Formula, Functional, Remark, Formation energy [eV/atom]
amorphous Sb36S64, ML-r2SCAN+D3, a learned potential made the glass, -0.20